Surrogate-model predictions

PbSe (110) covered by In (110) by ML-estimated r2SCAN+rVV10 (remark: this method failed a lab check: work of separation) => work of separation per unit area 0.63 J m⁻²
R-3m As(0001) on P-3m1 Ge2Sb2Te5(0001) by ML-estimated r2SCAN+rVV10 (remark: this method failed a lab check: work of separation) => work of separation per unit area 0.28 J m⁻²